Neural-network predictions for possibly hypothetical materials (not calculations).

We ran ML-r2SCAN on hexagonal Mo6PtP2 (P-62m) and found that its N(EF) with SOC is 0.79 per eV per atom.
When Pd2CrO6 (P-1) is calculated with ML-r2SCAN, the DOS effective mass m*_DOS (holes) is 4.8 m_e.
When hexagonal NbMg2Ga9 (P6/mmm) is calculated with ML-r2SCAN, the solar energy absorption of an opaque layer is 28.0 %.
We ran ML-r2SCAN+rVV10 on tetragonal LaBiSb2 (P4/mmm) and found that its Im ε_inter at ħω = 1.5 eV is 23.5.
We ran ML-HSE06 on CaPbMgI6 (P312) and found that its R (below Eg) is 0.127.
When a neutral sulfur monovacancy (VS) in orthorhombic La2ThS5 (Pnma) (S-rich) is calculated with ML-r2SCAN, the unrelaxed defect formation energy is 4.22 eV.
We ran ML-r2SCAN on tetragonal CeSiPO (P4/nmm) and found that its reflectivity (650 nm) is 36.6 %.
We ran ML-r2SCAN on rhombohedral ordered Y2Mg0.5Zn0.5Ir (R-3m) and found that its Im ε_inter at ħω = 3 eV is 11.7.
We ran ML-r2SCAN on orthorhombic Ti3RuO (Cmcm) and found that its cohesive energy is 6.11 eV atom⁻¹.
When tetragonal ThP2O6 (I4/m) is calculated with ML-r2SCAN, the magnetic moment per atom is 0.000 Bohr magnetons per atom.
We ran ML-r2SCAN on trigonal KAl(TeO4)2 (P-3) and found that its ab-plane effective electron mass is 0.59 m_e.
We ran ML-r2SCAN on Y2Ir3GaSn4 (P-4m2) and found that its maximum Drude plasma frequency is 4.72 eV.